Rough figures, taken from calculations and perturbed at random.

The approximate r²SCAN result for the segregation energy at the most favorable site of In in Al at 700 K is -0.57 eV.
For the segregation energy at the most favorable site of cobalt in ruthenium at 700 K, approximate r²SCAN yields about -0.40 eV.
With approximate r²SCAN, the segregation energy at the most favorable site for antimony in nickel at 600 K is -0.88 eV.
Applied to nitrogen in ruthenium at 400 K, approximate r²SCAN gives the segregation energy at the most favorable site as -1.91 eV.
We report the approximate r²SCAN segregation energy at the most favorable site for I in Cu at 800 K as -1.54 eV.
The predicted segregation energy at the most favorable site for boron in rhodium at 700 K, using approximate r²SCAN, is about -1.1 eV.
Within approximate r²SCAN, the segregation energy at the most favorable site for zinc in titanium at 750 K comes to -0.37 eV.
For a system consisting of iridium in palladium at 400 K, the approximate r²SCAN segregation energy at the most favorable site is -0.14 eV.
The entry for arsenic in titanium at 900 K records the approximate r²SCAN segregation energy at the most favorable site as -0.53 eV.
Modelling manganese in ruthenium at 600 K with approximate r²SCAN, one finds that the segregation energy at the most favorable site is about -0.7 eV.
For reference, the approximate r²SCAN segregation energy at the most favorable site for yttrium in molybdenum at 550 K is -2.05 eV.
Here the segregation energy at the most favorable site for calcium in silver at 400 K is given by approximate r²SCAN as -0.7 eV.
